# Estimates from a network trained on simulations for possibly hypothetical materials (not first-principles results)

We ran ML-r²SCAN on TlIr5S8 (C2/m) and found that its rigidity modulus is 48 GPa.